We used a machine-learned model to estimate what the named method would give for every value below; these are not calculations or measurements. Some random noise has been added.

[ML-HSE06] The cluster binding energy (isolated neutral vacancy and dopants minus the neutral cluster) for a vacant site bordered by three C and one Sn in substitutional positions in Si (Fd-3m) is about 2.0 eV.
What does ML-HSE06 give for the neutral-interstitial binding energy of the complex formed when one Ru atom in an interstitial position joins the dopant-decorated vacancy Se3V in Ge? 1.4 eV.
In the case of a single Hf interstitial held at a cluster of one Ga substituted next to a vacancy in Ge (Fd-3m), the trapping energy (energy released when the neutral cluster binds one more neutral interstitial) from ML-HSE06 is about 3.0 eV.
If you need the pair binding energy for SiGe with one P atom in place of a host Ge atom sitting right next to Ba at a site normally held by Si (remark: all defects neutral), ML-HSE06 gives 2.3 eV.
For a system consisting of a single Co atom replacing Ge directly beside Pt occupying one Si site in SiGe, ordered as zinc blende (the real alloy is random), the ML-HSE06 neutral binding energy (referenced to the two isolated neutral defects, positive if pairing is favoured) is about 0.09 eV.
In ML-HSE06, the pair stabilization energy (energy saved by combining two neutral defects into a neutral complex) associated with a defect pair in SiGe, ordered as zinc blende (the real alloy is random) with one Cr atom in an interstitial position next to one Nb atom in place of a host Si atom is 1.55 eV.
With exchange and correlation described by ML-HSE06, the neutral-interstitial binding energy for a single Cu interstitial added to a complex of one vacancy and two Se on adjoining lattice sites in Ge is 2.9 eV.
For a system consisting of a vacancy whose nearest neighbours include three In and one Mg in Si (Fd-3m), the ML-HSE06 overall cluster binding energy (all species neutral, positive when more stable than the fully separated parts) is 6.6 eV.
[ML-HSE06] The total vacancy-dopant binding energy for the vacancy-dopant cluster BiGa3V in silicon (remark: all defects neutral) is 6.0 eV.
For a vacancy whose nearest neighbours include three Zn and one As in Ge, the overall cluster binding energy (all species neutral, positive when more stable than the fully separated parts) expected from ML-HSE06 is 4.5 eV.
In the case of one Y atom in place of a host Si atom and the S_Ge substitutional defect on neighbouring sites in SiGe, ordered as zinc blende (the real alloy is random), the defect-pair binding energy (all species neutral, positive for attraction) from ML-HSE06 is 2.6 eV.
The ML-HSE06 total binding energy (energy released on assembling the neutral cluster from isolated neutral defects) for the dopant-decorated vacancy SBV in silicon is 3.94 eV.
As for Si containing one Sc atom in an interstitial position attached to a vacancy decorated with three S on adjacent substitutional sites (remark: all defects neutral), the binding energy of the added interstitial with ML-HSE06 comes out at 2.5 eV.
Note that the ML-HSE06 total complex binding energy (summed formation energies of the neutral constituents minus that of the neutral cluster) for a complex of one vacancy and one Be and two As on adjoining lattice sites in silicon is 4.9 eV.
Result for Ge (Fd-3m) containing the W-on-Ge substitution and Ag on the Ge sublattice as nearest neighbours, ML-HSE06 level, neutral-pair binding energy (positive when the pair is more stable than its separate neutral parts): 0.53 eV.
According to ML-HSE06, the interstitial-to-cluster binding energy for C at an interstitial site bound to the BV complex in Si (remark: all defects neutral) equals about 5.45 eV.
Next is the 1NN complex of Ta occupying one Si site with an extra Sc atom between lattice sites in SiGe, ordered as zinc blende (the real alloy is random), where ML-HSE06 puts the pair binding strength (energy by which the neutral pair lies below its separate neutral constituents) at 2.21 eV.
